Machine-learning estimates, not calculations

Calculations on Sr on the Ga sublattice and interstitial Co on neighbouring sites in beta-Ga2O3 in C2/m with estimated HSE06 yield a binding energy for Sr_Ga(-1) + Co_i(+1) → Sr_Ga–Co_i(0) of 0.53 eV.